Machine-learning estimates for possibly hypothetical materials (not calculations)

formula; method; remark; work of separation [J/m²]
film of orthorhombic PtSi(100) on cubic Ge(110); ML-r2SCAN+rVV10; this method failed a lab check; 2.23
film of body-centered tetragonal In(101) on tetragonal BaNb4O6(100), fit 3; ML-r2SCAN+rVV10; this method failed a lab check; 1.78
film of cubic ScAl3(111) on monoclinic ScNbO4(11-1); ML-r2SCAN+rVV10; this method failed a lab check; 1.28
Immm RbO(011) on F-43m AlSb(110); ML-r2SCAN+rVV10; this method failed a lab check; 0.27
Fm-3m CdF2(110) on I-42m NiSi3P4(100); ML-r2SCAN+rVV10; this method failed a lab check; 0.97
Pm-3m PrHg(110) on P42/mnm SnO2(100); ML-r2SCAN+rVV10; this method failed a lab check; 2.67
film of tetragonal MnAl(001) on orthorhombic Ni3B(001); ML-r2SCAN+rVV10; this method failed a lab check; 4.63
film of monoclinic Sc2Si2O7(110) on orthorhombic Y3TaO7(110); ML-r2SCAN+rVV10; this method failed a lab check; 1.95